| Crystal | Symmetry | Method | r²SCAN orientation-averaged coefficient of linear thermal expansion at 300 K [×10⁻⁶ K⁻¹] |
|---|---|---|---|
| ordered Mg0.5Hg0.5Cu2SiSn4 | I-42m | ML-r²SCAN+rVV10, quasi-harmonic to first order | 11.8 |